{"compound": "K (110) bonded to YAlO3 (010)", "method": "ML-r2SCAN+rVV10 with HSE06 band edges", "electron barrier [eV]": 3.01}
{"compound": "BeGeAs2", "space_group": "I-42d", "system": "As vacancy", "method": "ML-DD-RSH-CAM", "remark": "further charges may be stable", "transition level above valence band (+1/0) [eV]": 0.24}
{"compound": "K2BeH4", "space_group": "Pnma", "method": "ML-r²SCAN", "static dielectric constant": 6.6}
{"compound": "crystalline RuW on amorphous HfO2", "method": "ML-r²SCAN", "remark": "a learned potential made the glass", "unrelaxed work of separation [J/m²]": 2.66}
{"compound": "BaSrMg2In2Ga2(10-3) surface", "space_group": "Pm", "method": "an ML model of the study of adsorption in HSE06+D4 (starting from r2SCAN's structures)", "adsorption energy of OH by HSE06+D4 [eV]": -1.80}
{"compound": "boron subarsenide (B6As)", "method": "ML-r2SCAN+rVV10, quasi-harmonic to first order", "mean linear thermal expansion at 300 K by r2SCAN [10⁻⁶/K]": 3.1}
{"compound": "bcc elemental magnesium", "system": "dilute-limit V incorporation", "method": "ML-r²SCAN", "heat of solution from its element [eV]": 0.95}
{"compound": "LiTi4V3N8", "space_group": "R-3m", "method": "ML-r²SCAN", "estimated band gap [eV]": 0.00}
{"compound": "Ca2Ti6NbSi3N15", "space_group": "C2221", "method": "ML-r²SCAN", "electron effective mass [m_e]": 0.77}
{"compound": "Na0.5Ag0.5NbO3–SrHf0.25Sn0.75O3 heterointerface grown on Ba0.5Sr0.5TiO3(001)", "method": "an ML model of a dielectric-dependent hybrid + SOC", "remark": "this method failed a lab check", "hole barrier from the first layer into the second [eV]": 1.29}
{"compound": "K2Pd2Sb", "space_group": "R-3m", "method": "ML-r2SCAN+rVV10", "estimated band gap [eV]": 0.00}
{"compound": "c-BN (110) contacted by La", "method": "ML-r²SCAN", "interface energy [J/m²]": 1.87}
{"compound": "V3Fe3Al2", "space_group": "Pmmn", "method": "ML-r²SCAN", "plasma frequency [eV]": 2.32}
{"compound": "monolayer α-In2Se3 (tetrahedral In down) on NiSi2(110)", "method": "ML-r2SCAN+rVV10 with HSE06 band edges", "remark": "this method failed a lab check", "electron barrier [eV]": 0.57}
{"compound": "Sr2Ir2AsP", "space_group": "P-6m2", "method": "ML-r²SCAN", "plasma frequency [eV]": 4.66}
{"compound": "Ba6Th2PtSe12", "space_group": "Pbam", "method": "ML-r2SCAN+rVV10", "hole mass [m_e]": 1.53}
{"compound": "Ca4Co5P4O23", "space_group": "P1", "method": "ML-HSE", "estimated band gap [eV]": 1.36}
{"compound": "a-Bi33Ge14As34Se19 (at.%)", "method": "ML-r2SCAN+rVV10", "remark": "a learned potential made the glass", "density [g/cm³]": 6.15}
{"compound": "amorphous Si77Al14Ta9 oxynitride with 38% N", "method": "an ML model of a learned potential", "density [g/cm³]": 3.26}
{"compound": "La2AlAs3O12", "space_group": "Immm", "method": "ML-r2SCAN+U", "remark": "without LO-TO splitting", "highest zone-center phonon [cm-1]": 892}
{"compound": "C10H9NO2S", "space_group": "P-1", "method": "ML-r2SCAN+rVV10", "estimated band gap [eV]": 3.01}
{"compound": "Na4Ge", "space_group": "R-3m", "method": "ML-r²SCAN", "formation energy [eV/atom]": -0.11}
{"compound": "NbCr gate on a-Al2O3, with 7 interfacial O atoms per nm²", "method": "ML-r²SCAN", "remark": "a learned potential made the glass", "unrelaxed work of separation [J/m²]": 2.18}
{"compound": "GaN with an a-Ti0.6Al0.4O1.8 overlayer", "method": "ML-r2SCAN with hybrid band edges", "remark": "a learned potential made the glass; this method failed a lab check", "electron barrier [eV]": 1.09}
{"compound": "a-Si0.73Sr0.27O1.093N0.425", "method": "ML-r²SCAN", "remark": "a learned potential made the glass", "estimated gap with tail states [eV]": 3.43}
{"compound": "YSF (0001) [P63/mmc] grown on CuInSe2 (101) [I-42d]", "method": "ML-r2SCAN+rVV10 with HSE06 band edges", "valence offset (film less substrate) [eV]": -1.55}
{"compound": "Cs5K2Rb2WO3F9", "space_group": "C2", "method": "ML-HSE", "estimated band gap [eV]": 4.71}
{"compound": "Y2InSi(100) surface", "space_group": "P21/m", "method": "ML-r²SCAN", "surface energy [J/m2]": 1.01}
{"compound": "Pd (111)–ML MoSe2 interface", "method": "ML-r2SCAN+rVV10 with HSE06 band edges", "remark": "this method failed a lab check", "electron barrier [eV]": 1.01}
{"compound": "Sc2AgIn3", "space_group": "P3m1", "method": "ML-r²SCAN", "plasma frequency [eV]": 2.15}
{"compound": "Ge with an a-Si0.7Al0.3O1.85 overlayer", "method": "ML-r2SCAN with hybrid band edges", "remark": "a learned potential made the glass; this method failed a lab check", "electron barrier [eV]": 4.27}
{"compound": "Hf5C3As2", "space_group": "R-3m", "method": "ML-GGA-PBEsol", "resistivity at 300 K [μΩ cm]": 21.9}